# Machine-learning estimates for known or invented materials

With ML-HSE06 hybrid DFT, we obtain for TiBi3SbO9 [P2_1, no. 4] an estimated smallest direct gap of 4.13 eV.
With ML-HSE06 hybrid DFT, we obtain for Ca5I2O12 [Pnma, no. 62] an estimated smallest direct gap of 4.59 eV.
Calculations on ZrIBr2 [Ama2, no. 40] with ML-HSE06 hybrid DFT yield an estimated smallest direct gap of 0.75 eV.
Calculations on Au3RhAg4S8 [C2/c, no. 15] with ML-GW (G0W0 from r²SCAN) yield an estimated smallest direct gap of 1.14 eV.
Calculations on MoFr3F7 [P4/mbm, no. 127] with ML-HSE06 hybrid DFT yield an estimated smallest direct gap of 2.85 eV.
Calculations on AgRb2As [Cmcm, no. 63] with ML-r2SCAN meta-GGA yield an estimated smallest direct gap of 1.50 eV.
Calculations on Cd2KI2Cl6 [P2, no. 3] with ML-HSE06 hybrid DFT yield an estimated smallest direct gap of 1.68 eV.
With ML-r²SCAN+rVV10, we obtain for C28H20Cl6As4 [P-1, no. 2] an estimated smallest direct gap of 2.86 eV.
With ML-r2SCAN meta-GGA, we obtain for Zr3MgLi4N6 [P3, no. 143] an estimated smallest direct gap of 2.66 eV.
With ML-HSE06 hybrid DFT, we obtain for Pb2GdNaF8 [P4_32_12, no. 96] an estimated smallest direct gap of 6.40 eV.
Calculations on Gd3BO3S3 [P-1, no. 2] with ML-r2SCAN meta-GGA yield an estimated smallest direct gap of 1.90 eV.
With ML-r²SCAN+U+rVV10, we obtain for V3Ti2Zr3N10O20 [P-1, no. 2] an estimated smallest direct gap of 0.86 eV.
Calculations on Fe2InLaLi2O6 [P2_1, no. 4] with ML-HSE06 hybrid DFT yield an estimated smallest direct gap of 2.27 eV.
With ML-r²SCAN0, we obtain for Ca3Na6Br8Cl4 [Pmna, no. 53] an estimated smallest direct gap of 7.31 eV.
With ML-GW (G0W0 from r²SCAN), we obtain for PaCsSb2 [P-3m1, no. 164] an estimated smallest direct gap of 1.41 eV.
Calculations on Sn2PaLiS5 [Cc, no. 9] with ML-r²SCAN+rVV10 yield an estimated smallest direct gap of 1.12 eV.
Calculations on KB3Se5 [Pna2_1, no. 33] with ML-r2SCAN meta-GGA yield an estimated smallest direct gap of 2.91 eV.
Calculations on RuBaSbO6 [P312, no. 149] with ML-HSE06 hybrid DFT yield an estimated smallest direct gap of 2.70 eV.
With ML-r²SCAN+U, we obtain for FeRb3I3Cl2F [Pc, no. 7] an estimated smallest direct gap of 1.62 eV.
Calculations on K2CrO(Mn2O7) [P4bm] with ML-HSE06 hybrid DFT yield an estimated smallest direct gap of 3.09 eV.
With ML-r2SCAN meta-GGA, we obtain for CuFeNa2Si4Se2O15 [P-1, no. 2] an estimated smallest direct gap of 1.26 eV.
Calculations on NbCrLuO7 [P3, no. 143] with ML-r²SCAN+rVV10 yield an estimated smallest direct gap of 2.43 eV.
With ML-r²SCAN+rVV10, we obtain for GaNO4 [P-3, no. 147] an estimated smallest direct gap of 4.36 eV.
With ML-r2SCAN meta-GGA, we obtain for SnNb2Nd6Sb2O18 [P-1, no. 2] (remark: 4f levels left out) an estimated smallest direct gap of 1.91 eV.
Calculations on ZnBe7Po4S4 [C2, no. 5] with ML-HSE06 hybrid DFT yield an estimated smallest direct gap of 2.56 eV.
With ML-HSE06 hybrid DFT, we obtain for BeBaGeO4 [Cc, no. 9] an estimated smallest direct gap of 5.97 eV.
With ML-HSE06 hybrid DFT, we obtain for ordered Ba0.5Sr0.25Ca0.25Se0.5S0.5 [C2/m, no. 12] an estimated smallest direct gap of 3.16 eV.
Calculations on Sc2Ti3As3P3WO24 [P-1] with ML-HSE06 hybrid DFT yield an estimated smallest direct gap of 2.62 eV.
With ML-HSE06 hybrid DFT, we obtain for RhGa3B4O12 [R32, no. 155] an estimated smallest direct gap of 4.39 eV.
With ML-HSE06 hybrid DFT, we obtain for Ba2AmB6Se12 [R-3] an estimated smallest direct gap of 1.35 eV.
Calculations on ordered CaTe0.8S0.2 [Immm, no. 71] with ML-HSE06 hybrid DFT yield an estimated smallest direct gap of 2.55 eV.
Calculations on Fe3CrLi2F13 [P-4, no. 81] with ML-r²SCAN+U yield an estimated smallest direct gap of 1.48 eV.